Predictions of a model fitted to DFT for materials that may not exist (not calculations).

ML-DFT (r2SCAN) gives the (0001) rhombohedral Nb<sub>3</sub>Zr<sub>2</sub>CN<sub>4</sub>O<sub>2</sub> surface [R3m] a vacuum work function of 6.2 eV.
ML-DFT (r2SCAN) gives the (110) orthorhombic GaTi<sub>4</sub>C<sub>2</sub> surface [Cmcm] a vacuum work function of 3.4 eV.
ML-r²SCAN+rVV10 gives the (010) orthorhombic PtCu surface [Cmcm] a vacuum work function of 5.4 eV.
ML-DFT (r2SCAN) gives the (021) orthorhombic Ca<sub>2</sub>Ba<sub>3</sub>Ge<sub>3</sub> surface [Cmcm] a vacuum work function of 2.2 eV.
ML-DFT (r2SCAN) predicts that the (301) tetragonal IrTi<sub>2</sub> surface [I4/mcm] has a vacuum work function of 3.8 eV.
ML-r²SCAN+rVV10 gives the (110) tetragonal Al<sub>2</sub>Ca<sub>5</sub>Sb surface [I4/mcm] a vacuum work function of 2.8 eV.
ML-DFT (r2SCAN) predicts that the (001) surface of YRhCo [Imma] has a vacuum work function of 3.4 eV.
ML-DFT-PBEsol predicts that the (170) orthorhombic ZnMn<sub>3</sub>SbAs surface [Cmcm] has a vacuum work function of 4.4 eV.
ML-DFT (r2SCAN) predicts that the (20-23) trigonal La<sub>6</sub>CBi<sub>2</sub> surface [P-3m1] has a vacuum work function of 2.8 eV.
ML-r²SCAN+D4 predicts that the (10-12) trigonal Be<sub>3</sub>Ni<sub>2</sub>Si surface [P31m] has a vacuum work function of 4.9 eV.
ML-DFT (r2SCAN) gives the (10-10) hexagonal Sn<sub>3</sub>TiSb<sub>5</sub> surface [P-62m] a vacuum work function of 4.3 eV.
ML-DFT (r2SCAN) gives the (001) orthorhombic CoRe<sub>3</sub> surface [Pmmn] a vacuum work function of 4.9 eV.
ML-DFT (r2SCAN) gives the (100) orthorhombic NiPtSi surface [Pnma] a vacuum work function of 4.8 eV.
ML-DFT-PBEsol gives the (0001) surface of PtMg2S2 [P-3m1] a vacuum work function of 5.0 eV.
ML-r²SCAN+rVV10 predicts that the (101) orthorhombic FeNbSi<sub>2</sub> surface [Pbam] has a vacuum work function of 4.6 eV.
ML-DFT (r2SCAN) predicts that the (11-1) triclinic VMg<sub>2</sub> surface [P-1] has a vacuum work function of 3.7 eV.
ML-DFT (r2SCAN) gives the (110) tetragonal Ag<sub>2</sub>InMn surface [P4/mmm] a vacuum work function of 4.2 eV.
ML-DFT (r2SCAN) gives the (110) surface of Ca4Ti4In2CuRh [P21] a vacuum work function of 2.9 eV.
ML-DFT-PBEsol predicts that the (100) monoclinic SnAlAu<sub>5</sub> surface [C2/c] has a vacuum work function of 4.7 eV.
ML-DFT (r2SCAN) gives the (31-1) monoclinic Al<sub>2</sub>GaRh<sub>8</sub> surface [C2/m] a vacuum work function of 4.9 eV.
ML-r²SCAN+rVV10 predicts that the (112) tetragonal CdHg<sub>4</sub>Te<sub>5</sub> surface [I-4m2] has a vacuum work function of 4.9 eV.
ML-r²SCAN+rVV10 predicts that the (301) orthorhombic Sn<sub>3</sub>Ag<sub>2</sub>Sr<sub>3</sub> surface [Cmcm] has a vacuum work function of 3.2 eV.
ML-DFT (r2SCAN) predicts that the (101) monoclinic Ga<sub>2</sub>YLa<sub>2</sub> surface [C2/m] has a vacuum work function of 3.0 eV.
ML-DFT (r2SCAN) predicts that the (11-20) trigonal Sc<sub>2</sub>CdHg<sub>24</sub>As<sub>45</sub>Pd<sub>3</sub> surface [P3m1] has a vacuum work function of 4.6 eV.
ML-DFT (r2SCAN) predicts that the (001) triclinic NbPbS<sub>2</sub> surface [P-1] has a vacuum work function of 3.8 eV.
ML-DFT (r2SCAN) gives the (0001) rhombohedral Al<sub>2</sub>PtLi<sub>2</sub> surface [R-3m] a vacuum work function of 2.6 eV.
ML-DFT (r2SCAN) gives the (01-12) rhombohedral Ag<sub>8</sub>Zn<sub>3</sub>Al<sub>14</sub>Ba<sub>7</sub> surface [R-3m] a vacuum work function of 3.0 eV.
ML-DFT (r2SCAN) predicts that the (103) surface of Nb4W3Cr [P4/mmm] has a vacuum work function of 4.1 eV.
ML-DFT (r2SCAN) gives the (201) tetragonal Sn<sub>5</sub>Ti<sub>3</sub> surface [P4/mmm] a vacuum work function of 4.2 eV.
ML-DFT (r2SCAN) predicts that the (0001) surface of Fe4GeSi3 [R3] has a vacuum work function of 4.5 eV.
ML-DFT (r2SCAN) gives the (010) orthorhombic NbScN<sub>2</sub> surface [Pnma] a vacuum work function of 3.0 eV.
ML-r²SCAN+rVV10 predicts that the (20-3) monoclinic Ge<sub>3</sub>SbTe<sub>6</sub> surface [P2<sub>1</sub>/m] has a vacuum work function of 4.8 eV.